Rough figures, taken from calculations and perturbed at random

approximate HSE06 predicts that the C_O-H_i complex in HfZrO4 [Pc] (an ordered alloy) has an association energy for C_O(+2) + H_i(+1) → C_O–H_i(+3) of 0.65 eV.
approximate HSE predicts that S at the C position adjacent to vanadium at the Si position in 4H-SiC has an Eb for neutral pair from neutral constituents (positive means attraction) of 2.18 eV.
approximate HSE06 gives Si substituting for Hf immediately neighbouring the Mg-on-Hf substitution in monoclinic HfO2 (remark: some electrons of Mg_Hf–Si_Hf(-3) may be the host's own; some electrons of Mg_Hf–Si_Hf(-4) may be the host's own; Mg_Hf–Si_Hf(-4) may not be converged) a -3/-4 thermodynamic level (from VBM) of 5.98 eV.
approximate HSE06 predicts that Li replacing a Be atom beside B on the Be site in wurtzite BeO has a binding energy (Fermi level at mid-gap) of 0.61 eV.
approximate HSE06 gives Ga at a site normally held by Si and the P_Si substitutional defect side by side in zinc-blende SiGe [F-43m] (an ordered alloy) (remark: Ga_Si–P_Si(0) can rearrange into a lower defect; P_Si(+1) can rearrange into a lower defect) a complex binding energy for total charge 0 of 0.37 eV.
approximate HSE06 predicts that the In vacancy beside Te in place of one As atom in In0.5Ga0.5As, with In and Ga in alternate (001) planes (the real alloy is mostly random) (remark: v_In can rearrange into a lower defect) has a defect-pair binding energy for Te_As(+1) + v_In(-2) → Te_As–v_In(-1) of 1.09 eV.
approximate HSE06 predicts that Ca in place of one Al atom paired with a vacancy on the Al site in alpha-Al2O3 [R-3c] (remark: Ca_Al–v_Al(-4) may not be converged; Ca_Al–v_Al can rearrange into a lower defect; v_Al can rearrange into a lower defect) has a binding energy with the Fermi level at mid-gap of -0.82 eV.
approximate HSE06 gives the In_Ga substitutional defect as a nearest neighbour of one Ga atom in place of a host As atom in zinc-blende GaAs a complex binding energy for total charge +1 of 0.48 eV.